Approximate values from a learned model for possibly hypothetical materials

a (102̄)-oriented C₄H₆Cr₂O₆ surface (space group P2₁/c, monoclinic) was studied in ML-r²SCAN+U+rVV10, where its E_surf equals 0.41 J m-2.